A machine-learned model estimated all of the following values to approximate the stated functional; they are not calculations or measurements. Some random noise has been added.

As for one S atom in place of a host N atom in the first coordination shell of interstitial Mo in cubic BN (remark: all defects neutral), the defect-defect binding energy with ML-estimated HSE06 comes out at 1.14 eV.
Property: neutral-pair binding energy (positive when the pair is more stable than its separate neutral parts); system: Y occupying one Ge site as a nearest neighbour of the Mg_Si substitutional defect in SiGe (F-43m); ML-estimated HSE06 value: 1.91 eV.
Going by ML-estimated HSE06, the binding energy (cost of moving the two defects far apart, all species neutral) for a complex of a single W interstitial and an extra Cu atom between lattice sites at nearest-neighbour separation in germanium should be 1.0 eV.
Density functional theory with ML-estimated HSE06 puts the complex binding energy (sum of the two neutral formation energies minus that of the neutral pair) for a defect pair in wurtzite BeO with S at an interstitial site next to an extra Ru atom between lattice sites at 4.9 eV.
